formula	symmetry	system	functional	remark	(-1/0) thermodynamic transition level above the valence band edge [eV]
TiBi₂O₅	Pnma	bismuth-on-titanium antisite defect	ML-r2SCAN with HSE06 band edges	further charges may be stable	1.20
eulytite-type BGO	-	nitrogen-for-oxygen substitution	ML-DFT-HSE06	further charges may be stable	1.68
Li₂RbPS₄	I4̄2m	sulfur-on-lithium antisite defect	ML-r2SCAN+rVV10 with HSE06 band edges	further charges may be stable	1.66
SnAg₂BaSe₄	I222	aluminum-for-tin substitution	ML-DFT-HSE06	further charges may be stable	0.03
AuCa₂Sb	Fm3̄m	carbon-for-antimony substitution	ML-r2SCAN+rVV10 with HSE06 band edges	further charges may be stable	0.00
LiW₂O₉As	P2₁2₁2₁	missing arsenic atom	ML-DD-RSH-CAM	further charges may be stable	2.60
WMg₃N₄	Pmn2₁	carbon-for-nitrogen substitution	ML-DFT-HSE06	further charges may be stable	1.73
InGeF₃	P2₁/m	fluorine-on-germanium antisite defect	ML-r2SCAN with HSE06 band edges	further charges may be stable	0.90
KRbW2O7	I212121	Nb on W's site	ML-DD-RSH-CAM	further charges may be stable	2.79
ZnGeS₃	P1̄	germanium interstitial	ML-r2SCAN+rVV10 with HSE06 band edges	further charges may be stable	2.26
B1 magnesia	-	nitrogen-for-oxygen substitution	ML-DFT-r2SCAN	further charges may be stable	2.51
BeCdTe2	P3m1	Ta on Be's site	ML-DFT-HSE06	further charges may be stable	1.82
SrZnP14	Pnma	Sr vacancy	ML-DD-RSH-CAM	further charges may be stable	0.40
InLi₆SiB₃O₁₁	P2₁	missing lithium atom	ML-r2SCAN with HSE06 band edges	further charges may be stable	1.73
HgGa4As4Se	R3m	Cl on Se's site	ML-r2SCAN+rVV10 with HSE06 band edges	further charges may be stable	0.96
Y₃LuO₆	C2	zirconium-for-lutetium substitution	ML-DFT-HSE06	further charges may be stable	5.33